Machine-learning estimates, not calculations

ML-r2SCAN+rVV10 run on TaS3(10-1)/TiSi(001) interface finished: work of separation = 0.88 J/m2